Surrogate-model predictions

ML-r²SCAN+rVV10 gives HfRu(111)/ScGe2(010) a work of separation of 4.23 J m⁻².